* amorphous Ta0.7La0.3Se1.89N0.21 on Si: ML-r2SCAN with hybrid band edges (remark: a learned potential made the glass; this method failed a lab check) CBO (Ta0.7La0.3Se1.89N0.21 − Si) 0.90 eV